Within ML-r2SCAN, the (0001) surface of BaS (space group P312) is found to have an ionization potential of 3.91 eV.
an amorphous SiO2/HfO2 stack with an oxide layer whose cations are 50% lithium and 50% strontium at a combined areal density of 10.9×10¹⁴ cm⁻² was studied in ML-r2SCAN (remark: a learned potential made the glass; this method failed a lab check; the HfO2 is largely crystalline), where its threshold-voltage change (ΔV_TH) equals -1.048 V.
LiMgGeSi2N5 (space group P2_1) was studied in ML-r2SCAN, where its low-frequency dielectric constant equals 8.6.
the Ni3Sn4 (100) (C2/m)/RuSi (110) (P2_13) interface was studied in ML-r²SCAN+rVV10 with HSE06 band edges (remark: this method failed a lab check), where its n-SBH equals 0.43 eV.